1. tungsten (W), Ag in dilute solid solution: ML-r²SCAN solution energy referenced to the solute's elemental chemical potential 2.7 eV
2. CaRh₂Al₄ (#130): ML-r²SCAN predicted bandgap energy 0.0 eV
3. MgPd7Au4 (P-1): ML-r²SCAN ω_p 4.4 eV
4. Ti3Zn5 (Cmmm), (041) surface: ML-RPBE DFT-RPBE adsorption energy E_ads of H -0.7 eV
5. LaScIn₂ (#36), (010) surface: ML-r²SCAN vacuum work function 2.9 eV
6. NiSb₂/diamond(001) interface: ML-r²SCAN with HSE06 band edges (remark: this method failed a lab check) Schottky barrier Φ_n 4.4 eV
7. ScNb₇ (#12), (011) surface: ML-r²SCAN vacuum work function 3.6 eV
8. TaCo2Ru (P4/mmm): ML-r²SCAN predicted bandgap energy 0.0 eV
9. R-3 CaMgC2O6(10-14) on Pna21 ZnGeN2(010): ML-r²SCAN+rVV10 (remark: this method failed a lab check) work of separation (WoS) 0.9 J/m2
10. glassy Ge₂₃S₅Te₆₂Se₁₀: ML-r²SCAN+D3 (remark: a learned potential made the glass) energy of formation (E_form) 0.0 eV atom⁻¹
11. TiZn3CdO6 (Cm): ML-HSE ΔH_f -1.9 eV atom⁻¹
12. amorphous Si67Hf31Ta2 oxide: ML-r²SCAN (remark: a learned potential made the glass) static dielectric constant ε_0 6.6